# Machine-learning estimates for real and hypothetical materials

At the ML-HSE06+D3 level, Cu2CdGeS4 in I-4 shows a predicted bandgap of 1.77 eV.

At the ML-r²SCAN+rVV10 level, amorphous tantalum niobium bismuth germanium oxide (Nb/(Ta+Nb+Bi+Ge) = 0.26, Bi/(Ta+Nb+Bi+Ge) = 0.16, Ge/(Ta+Nb+Bi+Ge) = 0.13) (remark: a learned potential made the glass) shows a mass density ρm of 6.40 g/cm3.

According to ML-r²SCAN+rVV10 with HSE06 band edges, the Bi2SiO5 (100) [Cmc21]/InAs (110) [F-43m] heterojunction has a band offset VBM(film) − VBM(substrate) of -2.43 eV.

According to ML-r²SCAN, crystalline HfTi on amorphous Al2O3 (remark: a learned potential made the glass; this method failed a lab check) has a gate electrode EWF of 3.60 eV.

At the ML-r²SCAN+rVV10 level, K4PtSn5Ge4 in C2/m, monoclinic shows an E_f of -0.25 eV per atom.

According to ML-r²SCAN, an InBiO(102) slab in P4/nmm, tetragonal has a vacuum work function of 4.09 eV.

At the ML-r²SCAN with hybrid band edges level, amorphous Zr0.6Mg0.4O1.6 on AlGaAs2 (remark: a learned potential made the glass; this method failed a lab check) shows a conduction band offset (insulator relative to the semiconductor) of 1.12 eV.

At the ML-r²SCAN level, aluminum containing dissolved carbon at 700 kelvin shows an intergranular segregation free energy of -0.46 eV.

At the ML-HSE06 level, a lithium self-interstitial in LiSmSe2 in R-3m, rhombohedral (remark: further charges may be stable; 4f levels left out) shows a donor level (0/+1) above Ev of 2.24 eV.

According to ML-r²SCAN+rVV10, the interface between Hf (0001) and V-terminated V2AlC (0001) (remark: this method failed a lab check) has an interfacial cleavage energy of 4.55 J/m².

According to ML-r²SCAN+rVV10 with HSE06 band edges, P63mc GaN(10-10) on R-3m RbLaO2(0001) has a band offset VBM(film) − VBM(substrate) of -2.15 eV.

According to ML-r²SCAN+rVV10, a Na2NdAsSeS3(11-3) slab in P21, monoclinic has a surface energy of 0.50 J/m².

At the ML-r²SCAN level, La3Ni2Sn4 in C2/m, monoclinic shows a free-carrier plasma frequency of 2.41 eV.

At the ML-r²SCAN level, TaGa2Ge2 in Pmma, orthorhombic shows a B0 of 105 GPa.

At the ML-r²SCAN level, an ErSb/InGaP2 (001) Schottky contact shows a specific interface energy γi of 0.02 J/m².

According to ML-r²SCAN+rVV10, amorphous titanium bismuth calcium oxide (Bi/(Ti+Bi+Ca) = 0.13, Ca/(Ti+Bi+Ca) = 0.09) (remark: a learned potential made the glass) has an E_form of -3.11 eV per atom.

At the ML-RPBE level, a ScRuIn5(102) slab in P4/mmm, tetragonal shows an E_ads(S) from RPBE of -1.67 eV.

At the ML-r²SCAN+rVV10 level, SrCaAs2 in P-6m2, hexagonal (at 300 kelvin) shows a κL (isotopically pure) of 5.1 W m⁻¹ K⁻¹.

According to ML-DD-r²SCANH with spin-orbit coupling, GeIF in P212121, orthorhombic has a predicted bandgap of 4.05 eV.

According to ML-r²SCAN, a Fe3Si/GaSb (001) Schottky contact has a specific interface energy γi of 2.07 J/m².

According to ML-r²SCAN with HSE06's shift, a-Ti–Te–S (34 at.% Ti, 9 at.% Te and 57 at.% S) (remark: a learned potential made the glass; this method failed a lab check) has a predicted band gap energy by the Tauc method of 1.81 eV.

According to ML-r²SCAN+rVV10, the interface between CuAu (101) and RuB2 (110) (remark: this method failed a lab check) has an interfacial cleavage energy of 2.91 J/m².

According to ML-r²SCAN, Cr2FeGeN in Pmm2, orthorhombic has an E_f of -0.22 eV per atom.

According to ML-r²SCAN, Co and Os on each other's sites in OsCoP in Pnma (charge: 0) has a defect formation energy E_form of a closely spaced antisite pair of 0.40 eV.